# Properties predicted by machine learning for real and hypothetical materials

ZnK₆O₄ (space group P6₃mc) / ML-r²SCAN+rVV10 / G: 18.5 GPa
MnNiTe₂ (space group Pnnm) / ML-r²SCAN+U / G: 27.9 GPa
Ag₆SiO₈Mo (space group I4₁/amd), evaluated at temperature T = 300 K / ML-r2SCAN meta-GGA / κ_lat without phonon-isotope scattering: 0.95 W/mK
Na₂OHCl (space group Pnma) / ML-r2SCAN meta-GGA / hole effective mass m_h*: 11.3 m_e
amorphous Ti46Zr33W21 / ML-r2SCAN meta-GGA (remark: a learned potential made the glass) / formation energy E_f: 0.19 eV per atom
GaInMgS₄ (space group I-4) / ML-HSE06 hybrid DFT / estimated E_gap: 3.39 eV
Sc₂Th₃Sr₂BC (space group C2) / ML-r2SCAN meta-GGA / Drude plasma frequency calculated with r2SCAN: 1.98 eV
GaAs(001)/GdB₆ interface / ML-r²SCAN with HSE06 band edges (remark: this method failed a lab check; 4f levels left out) / n-SBH: 0.37 eV